ML estimates for possibly hypothetical materials:

| Crystal | Space group | Method | Bulk modulus [GPa] |
|---|---|---|---|
| HfAl15Ag3SbOs | P6_3/mmc, no. 194 | ML-DFT-r2SCAN | 101 |